* Ga4SiS4 (Cc): ML-r²SCAN and r²SCAN+rVV10 ε(0) 11.9
* KRb2CoPt2F9 (Pm-3m): ML-r²SCAN and HSE06 ε(0) 7.3
* GdCr(PO₄)₂ (P-3): ML-r²SCAN+U and HSE06 ε(0) 12.3
* BaPtIrO6 (P312): ML-r²SCAN and HSE06 ε(0) 13.4
* Na₃SbO₄ (P2/c): ML-r2SCAN ε(0) 9.2
* ordered Ba₀.₈Ca₀.₂F₂ (I4/m): ML-r2SCAN ε(0) 8.2
* Mn₂Cr₆Te₂P₂O₂₃ (Cmcm): ML-r²SCAN+U and HSE06 ε(0) 10.0
* NaTlP₄O₁₂ (Pbcm): ML-r2SCAN ε(0) 6.29
* CrO₃ (P2₁/c): ML-r2SCAN ε(0) 7.0
* In₃Al₂P₃S₃ (Pmm2): ML-r2SCAN ε(0) 10.4
* Ra₄SrCa₃Sb₂As₂O₂ (I4mm): ML-r²SCAN and r²SCAN+rVV10 ε(0) 21.3
* NASICON NaTi₂(PO₄)₃: ML-r²SCAN and HSE06 ε(0) 13.0
* CaSc₂F₈ (I-42m): ML-r2SCAN ε(0) 9.6
* Mg3Co2O6 (I4/mmm): ML-PBEsol+U ε(0) 14.3
* SrZrTeO₆ (P312): ML-r2SCAN ε(0) 11.2
* SrMnSeO₆ (P312): ML-r²SCAN+U and HSE06 ε(0) 10.7
* LiTlZrSe₃ (P2₁/m): ML-r²SCAN and r²SCAN+rVV10 ε(0) 29.6
* LaScSi2O7 (C2): ML-r2SCAN ε(0) 11.3
* BaThO₃ (Pm-3m): ML-PBEsol ε(0) 62.8
* Na4SiSe4 (P63mc): ML-r²SCAN and r²SCAN+rVV10 ε(0) 7.7
* Er₂O₂Te (I4/mmm): ML-HSE06 ε(0) 23.3
* NiAl2O5 (P21/m): ML-r²SCAN+U ε(0) 11.3
* CuCr₂F₉ (C2): ML-r²SCAN+U and HSE06 ε(0) 6.6
* LaIrSbO6 (I212121): ML-r2SCAN ε(0) 16.3